| formula | space group | case | method | remark | result |
|---|---|---|---|---|---|
| amorphous iron-cobalt-aluminum-boron (43 at.% Fe, 22 at.% Co, 18 at.% Al and 17 at.% B) | - | - | ML-r2SCAN | a learned potential made the glass | density 6.66 g/cm^3 |
| BiSc3Te2 | No. 139 | (114) surface | ML-r2SCAN | - | WF 3.34 eV |
| Sr4La2Ag3SnAs3 | P4/nmm | - | ML-r2SCAN | - | elastic shear modulus 28.2 GPa |
| ScGa on AlGaN2(000-1) | - | - | ML-r2SCAN | - | areal energy density of the interface -0.17 J m-2 |
| BaCa2O3 | No. 10 | - | ML-HSE06 | - | predicted VBM–CBM gap 3.85 eV |
| Ba2InMg4Sn7 | No. 11 | - | ML-r2SCAN | - | elastic shear modulus 18.7 GPa |
| niobium phosphide (001) [I41md]/strontium yttrium oxide (001) [Pnma] Schottky contact | - | - | ML-r2SCAN+rVV10 with HSE06 band edges | this method failed a lab check | n-type Schottky barrier 1.21 eV |
| AlCuS4Sn | No. 166 | (10-14) surface, from the bulk band edges | ML-r2SCAN | - | ionization potential 5.79 eV |
| BaAg2Se2 | P-3m1 | - | ML-r2SCAN+rVV10 | - | enthalpy of formation -1.04 eV per atom |
| Nb5Se4(100) [I4/m] on strontium zirconate (010) [Pnma] | - | - | ML-r2SCAN+rVV10 | this method failed a lab check | work of separation 0.59 J m-2 |
| stack of two BaBi2O4 monolayers | - | - | ML-r2SCAN+rVV10 | this method failed a lab check | work of separation 0.349 J m-2 |
| CGaMn2 | No. 194 | (0001) surface | ML-RPBE | - | Ead of N using RPBE -0.54 eV |
| B6Mn12Y | No. 166 | - | ML-r2SCAN | - | Drude plasma frequency 1.97 eV |
| NaSrHgBi | P4/nmm | - | ML-r2SCAN+rVV10 | - | enthalpy of formation -0.68 eV per atom |
| Sr2YRuO6 | P21/c | at 300 K | ML-r2SCAN | - | kL (no isotope scattering) 3.3 W/(m·K) |
| B3C4Gd4 | No. 10 | (31-1) surface | ML-r2SCAN | - | E_surf 1.14 J m-2 |